Estimated by a model fitted to DFT

| Formula | Symmetry | System | Method | Result |
|---|---|---|---|---|
| aluminum nitride AlN | - | beryllium–nitrogen defect pair (Be_Al–N_i) | ML-predicted HSE | binding energy (positive if they attract) (between neutral defects) 2.89 eV |
| monoclinic HfO2 | P2_1/c | interstitial sulfur diffusion, charge state 0 | ML-HSE | migration barrier 1.73 eV |